CaZnSb2 (P4/nmm, No. 129) was studied in ML-r2SCAN meta-GGA, where its bandwidth of hyperbolic dispersion equals 1.108 eV. La2Zn (P4/mmm) was studied in ML-r2SCAN meta-GGA, where its bandwidth of hyperbolic dispersion equals 0.000 eV. Ba2Pt7Al12 (P-6) was studied in ML-r2SCAN meta-GGA, where its bandwidth of hyperbolic dispersion equals 0.000 eV. Cr2MnAl (Immm, No. 71) was studied in ML-r2SCAN meta-GGA, where its bandwidth of hyperbolic dispersion equals 0.000 eV. Pd4InIr5 (P4/mmm) was studied in ML-r2SCAN meta-GGA, where its bandwidth of hyperbolic dispersion equals 0.000 eV. Ni4GeB (Pnma, No. 62) was studied in ML-r2SCAN meta-GGA, where its bandwidth of hyperbolic dispersion equals 0.000 eV. LaNi2Au (Pmma, No. 51) was studied in ML-r2SCAN meta-GGA, where its bandwidth of hyperbolic dispersion equals 0.000 eV. Cr8Mn (I4/mmm, No. 139) was studied in ML-r2SCAN meta-GGA, where its bandwidth of hyperbolic dispersion equals 0.000 eV. VAu5Al (P4/mmm) was studied in ML-r2SCAN meta-GGA, where its bandwidth of hyperbolic dispersion equals 0.000 eV. Within ML-r2SCAN meta-GGA, SrMg3Al8 (P3m1, No. 156) is found to have a bandwidth of hyperbolic dispersion of 0.000 eV. Within ML-r2SCAN meta-GGA, TiAl5Zn2 (I4/mmm, No. 139) is found to have a bandwidth of hyperbolic dispersion of 0.000 eV. ScCo2B2 (I4/mmm, No. 139) was studied in ML-r2SCAN meta-GGA, where its bandwidth of hyperbolic dispersion equals 0.000 eV. CaPdC (P42/mmc) was studied in ML-r2SCAN meta-GGA, where its bandwidth of hyperbolic dispersion equals 0.096 eV. Ca3Al3Ni2Ag2Ge2Au (Pmmn, No. 59) was studied in ML-r2SCAN meta-GGA, where its bandwidth of hyperbolic dispersion equals 0.000 eV. Within ML-r2SCAN+rVV10, Ba2BiAs2 (Cmmm, No. 65) is found to have a bandwidth of hyperbolic dispersion of 0.007 eV. Ba3Pd3Zn8 (Immm, No. 71) was studied in ML-r2SCAN meta-GGA, where its bandwidth of hyperbolic dispersion equals 0.000 eV. Lu4Ni2GaGe4 (C2/m) was studied in ML-r2SCAN meta-GGA, where its bandwidth of hyperbolic dispersion equals 0.000 eV. Within ML-r2SCAN meta-GGA, Sr3Au2Pt3 (Cmcm, No. 63) is found to have a bandwidth of hyperbolic dispersion of 0.000 eV. Hf2Pd3Au (P4mm, No. 99) was studied in ML-r2SCAN meta-GGA, where its bandwidth of hyperbolic dispersion equals 0.000 eV. Cu2IrAu2Zn2 (C2/m) was studied in ML-r2SCAN meta-GGA, where its bandwidth of hyperbolic dispersion equals 0.000 eV. Within ML-r2SCAN meta-GGA, Zr3MgC4 (Immm) is found to have a bandwidth of hyperbolic dispersion of 0.000 eV. Within ML-r2SCAN meta-GGA, Y3Pt3Ti (Cmcm, No. 63) is found to have a bandwidth of hyperbolic dispersion of 0.000 eV. Within ML-r2SCAN meta-GGA, ZrTiZn (P4/mmm, No. 123) is found to have a bandwidth of hyperbolic dispersion of 0.000 eV. Al3Cu16Se2S12 (R3m, No. 160) was studied in ML-r2SCAN+rVV10, where its bandwidth of hyperbolic dispersion equals 0.005 eV. Y13Ta15Mn3Co2Mo12 (Amm2, No. 38) was studied in ML-r2SCAN meta-GGA, where its bandwidth of hyperbolic dispersion equals 0.000 eV. Hf8Ge2Bi3Sb3 (Amm2, No. 38) was studied in ML-r2SCAN meta-GGA, where its bandwidth of hyperbolic dispersion equals 0.000 eV. La5Sc10Zn3Cu12 (P42mc, No. 105) was studied in ML-r2SCAN meta-GGA, where its bandwidth of hyperbolic dispersion equals 0.000 eV. Within ML-r2SCAN meta-GGA, HfFeMnSi2 (I-4m2, No. 119) is found to have a bandwidth of hyperbolic dispersion of 0.000 eV. Within ML-r2SCAN meta-GGA, Sr2Mg6Y3 (P-62m, No. 189) is found to have a bandwidth of hyperbolic dispersion of 0.000 eV. Ca2SnCr8 (P4/mmm, No. 123) was studied in ML-r2SCAN meta-GGA, where its bandwidth of hyperbolic dispersion equals 0.000 eV. Within ML-r2SCAN meta-GGA, SrGe4Zn2 (Cmmm, No. 65) is found to have a bandwidth of hyperbolic dispersion of 0.045 eV. Sm3Y4AlIn9Ir3 (P1, No. 1) was studied in ML-r2SCAN meta-GGA, where its bandwidth of hyperbolic dispersion equals 0.000 eV.